Estimated by a model fitted to DFT

Compound	Method	Remark	Work of separation [J/m²]
CsCl-type YbIn(110) on top of orthorhombic W2C(010)	ML-predicted r2SCAN+rVV10	-	3.31
spinel ZnAl2S4(110) on top of tetragonal MnF2(110)	ML-predicted r2SCAN+rVV10	-	0.68
cubic Bi4Si3O12(110) on top of orthorhombic Sr2SnS4(100)	ML-predicted r2SCAN+rVV10	-	0.66
AuCu3-type TmIn3(111) on top of 6H SiC(0001)B	ML-predicted r2SCAN+rVV10	this method failed a lab check: work of separation	3.18
AlB2-type YSi2(10-11) on top of cubic CuBr(111)A	ML-predicted r2SCAN+rVV10	this method failed a lab check: work of separation	0.95
hexagonal Mg(0001) on top of cubic CuI(111)B	ML-predicted r2SCAN+rVV10	this method failed a lab check: work of separation	0.4
orthorhombic IrSi(010) on top of cubic Cu3Au(110)	ML-predicted r2SCAN+rVV10	-	3.02
C2/m Pt3Si(110) on P63/mmc Mo2GaC(0001)	ML-predicted r2SCAN+rVV10	-	4.9
CsCl-type PrCd(110) on top of cubic NaCl(110)	ML-predicted r2SCAN+rVV10	this method failed a lab check: work of separation	0.81
rhombohedral PdCoO2(01-15) on top of rhombohedral Ba2PCl(0001)	ML-predicted r2SCAN+rVV10	this method failed a lab check: work of separation	0.75
P4/nmm PrOCl(001) on I-42d AgGaS2(101)	ML-predicted r2SCAN+rVV10	-	0.27
Fm-3m Ir2P(100) on Cmcm LaRh(010)	ML-predicted r2SCAN+rVV10	-	3.83
Cr(110) on PtSi(011) (MnP structure)	ML-predicted r2SCAN+rVV10	this method has passed no lab check, and failed one on pairs that react	3.21
I4/mcm Pt3Ge(101) on Fd-3m LaPt2(111)	ML-predicted r2SCAN+rVV10	-	3.67
cubic Mg2Sn(110) on top of orthorhombic Sb2Se3(100)	ML-predicted r2SCAN+rVV10	-	0.5
Pnma PdGe(011) on Cmcm InVO4(011)	ML-predicted r2SCAN+rVV10	this method failed a lab check: work of separation	0.99
P4mm PbTiO3(100) on Pa-3 PtAs2(110)	ML-predicted r2SCAN+rVV10	-	0.84
tetragonal WSi2(001) on top of trigonal BaMg2P2(0001)	ML-predicted r2SCAN+rVV10	this method failed a lab check: work of separation	1.33
tetragonal VNi3(001) on top of cubic Ca3BiN(100)	ML-predicted r2SCAN+rVV10	this method failed a lab check: work of separation	2.12
B2 YAg(100) on top of cubic Si(100)	ML-predicted r2SCAN+rVV10	this method failed a lab check: work of separation	2.71
Fm-3m Pt(100) on I4/mmm La2O2Te(102)	ML-predicted r2SCAN+rVV10	this method failed a lab check: work of separation	1.64
Cmcm AgCuS(110) on Fd-3m Co3O4(100)	ML-predicted r2SCAN+rVV10	-	1.68
Fm-3m ZrC(100) on I-4 Cu2ZnSnS4(001)	ML-predicted r2SCAN+rVV10	this method failed a lab check: work of separation	1.45
B2 TiTc(110) on top of hexagonal Ta2GaC(0001)	ML-predicted r2SCAN+rVV10	-	5.64
hexagonal Hf(10-11) on top of hexagonal Pd2Ge(11-21)	ML-predicted r2SCAN+rVV10	-	3.87
Fm-3m ThP(100) on P4/mcc TaTe4(100)	ML-predicted r2SCAN+rVV10	-	0.96
cubic Ar(111) on top of orthorhombic Ag2SO4(001)	ML-predicted r2SCAN+rVV10	-	0.16
SiC(110) (F-43m) on top of orthorhombic RbO(011)	ML-predicted r2SCAN+rVV10	-	0.51
Pnma Pt3Ge2(001) on R-3m KLaS2(0001)	ML-predicted r2SCAN+rVV10	this method failed a lab check: work of separation	0.62
hexagonal LaZn5(11-21) on top of AlB2-type YbSi2(11-20)	ML-predicted r2SCAN+rVV10	-	1.81
tetragonal Y2BiO2(103) on top of cubic Li2Te(111)	ML-predicted r2SCAN+rVV10	this method failed a lab check: work of separation	0.65
C2/c Cu6Sn5(110) on Fm-3m Cu(111)	ML-predicted r2SCAN+rVV10	-	2.28